Estimates for ideal, clean interfaces

We ran ML-predicted r2SCAN+rVV10 on the interface between ruthenium(0001) and TiSi-terminated pentatitanium trisilicide (10−11) (remark: this method has passed no lab check, and failed one on pairs that react) and found that its work of separation is 4.56 J/m².

We ran ML-predicted r2SCAN+rVV10 on trititanium aluminide (10-10) (P6_3/mmc) deposited on MgB9N(0001) (R-3m) (remark: this method failed a lab check: work of separation) and found that its work of separation is 4.48 J/m².

We ran ML-predicted r2SCAN+rVV10 on Pt2Ge3(100) (Pnma) deposited on magnesium fluoride (100) (P4_2/mnm) (remark: this method failed a lab check: work of separation) and found that its work of separation is 0.42 J/m².

When Sr2Nb5O9(001) (P4/mmm) deposited on iridium oxide (100) (P4_2/mnm) is calculated with ML-predicted r2SCAN+rVV10, the work of separation is 2.52 J/m².

We ran ML-predicted r2SCAN+rVV10 on copper(110) (Fm-3m) deposited on scandium monoselenide (100) (Fm-3m) and found that its work of separation is 1.54 J/m².

We ran ML-predicted r2SCAN+rVV10 on trinickel boride (001) (Pnma) deposited on thallium chloride (110) (Pm-3m) (remark: this method failed a lab check: work of separation) and found that its work of separation is 1.32 J/m².

When tantalum tetratelluride (100) (P4/mcc) deposited on dizirconium silicide (001) (I4/mcm) is calculated with ML-predicted r2SCAN+rVV10, the work of separation is 2.93 J/m².

We ran ML-predicted r2SCAN+rVV10 on the interface between cobalt(0001) and α-cristobalite-structured silica(111) (remark: this method failed a lab check: a work of adhesion's change between two substrates) and found that its work of separation is 0.92 J/m².

We ran ML-predicted r2SCAN+rVV10 on molybdenum(110) (Im-3m) deposited on potassium hexafluorosilicate (110) (Fm-3m) (remark: this method failed a lab check: work of separation) and found that its work of separation is 0.39 J/m².

When niobium phosphide (001) (I4_1md) deposited on TiW(100) (Fd-3m) [bcc (100)] is calculated with ML-predicted r2SCAN+rVV10, the work of separation is 4.34 J/m².

We ran ML-predicted r2SCAN+rVV10 on P-6m2 WC(11-20) on I4/mcm Nb5Si3(101) and found that its work of separation is 5.17 J/m².

We ran ML-predicted r2SCAN+rVV10 on thulium(10-10) (P6_3/mmc) deposited on dimolybdenum nitride (101) (I4_1/amd) and found that its work of separation is 3.95 J/m².

We ran ML-predicted r2SCAN+rVV10 on Fm-3m Cs2PbCl6(110) on Pm-3m TlCl(110) and found that its work of separation is 0.22 J/m².

When Pnma FeB(110) on Pm-3m CoAl(100) is calculated with ML-predicted r2SCAN+rVV10, the work of separation is 4.82 J/m².

We ran ML-predicted r2SCAN+rVV10 on iron diselenide (010) (Pnnm) deposited on rhodium(III) sulfide (010) (Pbcn) and found that its work of separation is 1.66 J/m².

We ran ML-predicted r2SCAN+rVV10 on Zr3Te(100) (I-4) deposited on scandium fluoride (100) (Pm-3m) (remark: this method failed a lab check: work of separation) and found that its work of separation is 1.02 J/m².

When P63/mmc Sm(0001) on I-42d ZnGeP2(101) is calculated with ML-predicted r2SCAN+rVV10 (remark: this method failed a lab check: work of separation), the work of separation is 2.38 J/m².

When Ca(111) on Ta2O5(100) (B-type pentoxide structure) is calculated with ML-predicted r2SCAN+rVV10 (remark: this method failed a lab check: a work of adhesion's change between two substrates), the work of separation is 1.82 J/m².

When Co2MnGe(110) (Fm-3m) deposited on tin dioxide (100) (P4_2/mnm) is calculated with ML-predicted r2SCAN+rVV10 (remark: this method failed a lab check: work of separation), the work of separation is 1.89 J/m².

We ran ML-predicted r2SCAN+rVV10 on pentatungsten trisilicide (100) (I4/mcm) deposited on cadmium sulfide (11-20) (P6_3mc) (remark: this method failed a lab check: work of separation) and found that its work of separation is 1.53 J/m².

We ran ML-predicted r2SCAN+rVV10 on AlTi4N3(0001) (P6_3/mmc) deposited on chromium(110) (Im-3m) and found that its work of separation is 4.52 J/m².

When Cmcm NiB(111) on P4mm PbTiO3(100) is calculated with ML-predicted r2SCAN+rVV10 (remark: this method failed a lab check: work of separation), the work of separation is 1.29 J/m².

When LaNi2(110) (Fd-3m) deposited on zinc telluride (110) (F-43m) is calculated with ML-predicted r2SCAN+rVV10 (remark: this method failed a lab check: work of separation), the work of separation is 1.8 J/m².

When Ca3SiO(110) (Pnma) deposited on InGaO3(0001) (P6_3/mmc) is calculated with ML-predicted r2SCAN+rVV10, the work of separation is 2.34 J/m².

When I41/amd Mo2N(001) on Fm-3m Al(111) is calculated with ML-predicted r2SCAN+rVV10, the work of separation is 2.68 J/m².

When HfRu(100) (Pm-3m) deposited on Pd3Te2(110) (Cmcm) is calculated with ML-predicted r2SCAN+rVV10, the work of separation is 4.17 J/m².

When sodium(110) (Im-3m) deposited on niobium(111) (Im-3m) is calculated with ML-predicted r2SCAN+rVV10, the work of separation is 1.28 J/m².

When copper(111) (Fm-3m) deposited on silicon carbide (100) (F-43m) is calculated with ML-predicted r2SCAN+rVV10 (remark: this method failed a lab check: work of separation), the work of separation is 4.27 J/m².

When Ag3Sn(100) (Pmmn) deposited on PdCoO2(0001) (R-3m) is calculated with ML-predicted r2SCAN+rVV10, the work of separation is 3.41 J/m².

We ran ML-predicted r2SCAN+rVV10 on the interface between sodium(110) and Mg-terminated magnesium diboride (0001) (remark: this method has passed no lab check, and failed one on pairs that react) and found that its work of separation is 0.8 J/m².

When cobalt(10-10) (P6_3/mmc) deposited on molybdenum disilicide (001) (I4/mmm) is calculated with ML-predicted r2SCAN+rVV10, the work of separation is 3.93 J/m².

When Fm-3m Au(100) on P4/mmm CuAu(101) is calculated with ML-predicted r2SCAN+rVV10, the work of separation is 2.6 J/m².